MgSnRh2O6 (P-1) by ML-r2SCAN+U (remark: without LO-TO splitting) → maximum zone-center phonon frequency (no LO-TO splitting) 661 cm⁻¹
Si3N4 (11-20) (P6_3/m) on a RuSb2 (110) (Pnnm) substrate, lattice match 2 by ML-r2SCAN+rVV10 with HSE06 band edges → valence band offset Ev(Si3N4) − Ev(RuSb2) -1.82 eV